- tetragonal CaCoRu$_{4}$AuSn(112) surface in P4/mmm, no. 123: ML-RPBE RPBE ΔE$_{ads}$(*C) 1.29 eV
- triclinic Mo$_{14}$O$_{41}$(O$_{2}$) in P$\bar{1}$, no. 2, (001) surface: an ML model of the study of adsorption in HSE06 (starting from r2SCAN's structures) energy of adsorption of CO from the Heyd–Scuseria–Ernzerhof (HSE06) functional -0.35 eV
- monoclinic Ca$_{2}$SnS$_{4}$(001) surface in P2/m, no. 10: ML-r2SCAN *CO adsorption energy ΔE from r2SCAN -0.47 eV
- rhombohedral Ta$_{2}$TiGeRuC(0001) surface in R$\bar{3}$m, no. 166: ML-r2SCAN adsorption energy E$_{ads}$ of H at the r2SCAN level -0.90 eV
- orthorhombic BaGa$_{2}$SnN$_{4}$(110) surface in Pmn2$_{1}$, no. 31: ML-RPBE RPBE ΔE$_{ads}$(*O) 1.23 eV
- hexagonal Zr$_{2}$Ni$_{3}$Si(0001) surface in P6$_{3}$/mmc, no. 194: ML-RPBE adsorption energy of OH calculated with the RPBE functional -1.41 eV
- orthorhombic Ge$_{2}$Tl(011) surface in Pnma, no. 62: ML-RPBE RPBE ΔE$_{ads}$(*H) 0.08 eV
- tetragonal Fe$_{8}$Cu$_{4}$Cd(001) surface in I4/mmm, no. 139: ML-r2SCAN *CO adsorption energy ΔE from r2SCAN -1.24 eV
- Cd7Ga8Pd35Au28 in I-42m, (310) surface: an ML model of the study of adsorption in HSE06+D4 (starting from r2SCAN's structures) energy change on oxygen adsorption using the HSE06 hybrid functional with Grimme's D4 dispersion 1.26 eV
- tetragonal Al$_{2}$WCu(102) surface in P4/mmm, no. 123: ML-RPBE adsorption energy of CO calculated with the RPBE functional -1.83 eV
- Rb6Cu3BiSe8S2 in C2, (001) surface: ML-BEEF-vdW, on RPBE's structures BEEF-vdW adsorption energy of OH 0.48 eV
- orthorhombic CoCuS(010) surface in Pca2$_{1}$, no. 29: ML-r2SCAN *CO adsorption energy ΔE from r2SCAN -1.12 eV